A fitted model's guesses for possibly hypothetical materials (not first-principles results):

We ran ML-r²SCAN+rVV10 on LiO(0001) (P63/mmc) covered by LaRh2(100) (Fd-3m) (remark: this method failed a lab check) and found that its work of separation is 5.5 J/m².
We ran ML-r2SCAN on (La2O3)0.336(SiO2)0.571(Y2O3)0.057(Al2O3)0.036 glass (remark: a learned potential made the glass) and found that its estimated gap with tail states is 4.5 eV.